S<sub>16</sub>H<sub>22</sub>ORu (No. 2) by ML-r2SCAN+rVV10 -> hole effective mass m<sub>h</sub>* 15.8 m0
K<sub>6</sub>HBr<sub>3</sub>Cl<sub>2</sub> (No. 12) by ML-r2SCAN+rVV10 -> hole effective mass m<sub>h</sub>* 14.2 m0
C10H11NO3Lu (P-1) by ML-r2SCAN+rVV10 -> hole effective mass m<sub>h</sub>* 10.1 m0
Tl2PaBr6 (P21/c) by ML-r2SCAN+rVV10 -> hole effective mass m<sub>h</sub>* 35 m0
UMgRbBr<sub>6</sub> (No. 98) by ML-r2SCAN+U+rVV10 -> hole effective mass m<sub>h</sub>* 38 m0
PbCa<sub>3</sub>Se<sub>4</sub> (No. 47) by ML-r2SCAN+rVV10 -> hole effective mass m<sub>h</sub>* 0.36 m0
Mn3(VO4)2 (P21/c) by ML-r2SCAN+U -> hole effective mass m<sub>h</sub>* 6.7 m0
Cs4GeTe6 (P21/c) by ML-r2SCAN+rVV10 -> hole effective mass m<sub>h</sub>* 3.06 m0
C<sub>13</sub>H<sub>11</sub>F<sub>6</sub>N<sub>4</sub>P (No. 11) by ML-r2SCAN+rVV10 -> hole effective mass m<sub>h</sub>* 5.5 m0
pyrope (Al<sub>2</sub>Mg<sub>3</sub>Si<sub>3</sub>O<sub>12</sub>) by ML-r2SCAN, averaged at 300 K, over all directions -> direction-averaged hole mass 5.9 m0
RhTl<sub>2</sub>K<sub>3</sub>O<sub>6</sub> (No. 12) by ML-r2SCAN -> hole effective mass m<sub>h</sub>* 4.1 m0
Fe<sub>4</sub>P<sub>3</sub>S<sub>15</sub>H<sub>3</sub> (No. 15) by ML-r2SCAN+U -> hole effective mass m<sub>h</sub>* 5.3 m0